Learned estimates of DFT results for materials that may not exist (not first-principles results).

We ran ML-r2SCAN+U on CuMn(PO4)2 in #12 and found that its energy of formation is -1.99 eV/atom.
When Li6Ca9Th6Zr3N20 in P-1 is calculated with ML-DFT (r2SCAN), the static permittivity is 42.9.
When the NbN (100) (Fm-3m)/Y2O3 (110) (Ia-3) contact is calculated with ML-r2SCAN+rVV10 with HSE06 band edges (remark: this method failed a lab check), the electron barrier is 1.44 eV.
When the TiN (100) (Fm-3m)/WSe2 (0001) (P63/mmc) contact is calculated with ML-r2SCAN+rVV10 with HSE06 band edges (remark: this method failed a lab check), the electron barrier is 0.23 eV.
When the (01-15) surface of TiVC (titanium vanadium carbide) in #166 is calculated with ML-DFT (r2SCAN), the work function is 4.11 eV.
We ran ML-hybrid DFT (HSE06) on CaBi2Te4 (calcium bismuth telluride) in #166 and found that its energy of formation is -0.71 eV/atom.
When the (103) surface of Ca7Cu8NiO16 (calcium copper nickel oxide) in #38 (from the bulk band edges) is calculated with ML-hybrid DFT (HSE06), the ionization energy is 5.30 eV.
When Sn(100) on CaF2(110) (fluorite structure) is calculated with ML-r2SCAN+rVV10 (remark: this method failed a lab check), the work of separation is 0.33 J/m².
We ran ML-r2SCAN+rVV10 with HSE06 band edges on the HfO2 (111) (Fm-3m)/CuGaSe2 (101) (I-42d) heterointerface and found that its valence offset (film less substrate) is -2.88 eV.
When the (10-1) surface of La3YSc2Cr6C9 in #5 is calculated with ML-DFT (r2SCAN), the surface energy is 1.52 J/m2.
When the (010) surface of Mg2CdZnO4 in Pm is calculated with ML-DFT (r2SCAN), the ionization energy is 5.62 eV.
We ran ML-HSE06+SOC on the GaAs/CdSe heterojunction, coherently strained to (001)-oriented InP (remark: this method failed a lab check) and found that its hole barrier from the first layer into the second is 0.83 eV.